Machine-learning estimates (not first-principles results).

Crystal  Symmetry  Method  Energy separation ΔE to the next valence band [eV]
C8H15N5O8  P-1  ML-r2SCAN+rVV10  0.019
Ag3Sc3ZrS8  P1, #1  ML-r2SCAN  0.063
Cs2VBr5Cl  Fmm2, #42  ML-r2SCAN+U+rVV10  0.053
Y2ScGaS6  R3, #146  ML-r2SCAN  0.056
Cs3Sb2P3Au4S12  C2/c, #15  ML-r2SCAN+rVV10  0.009
Pb2GeTiO6  R3, #146  ML-r2SCAN  0.252
Li3MoO3F3  R3  ML-r2SCAN  0.053
KGaPH  P3m1, #156  ML-r2SCAN  0.001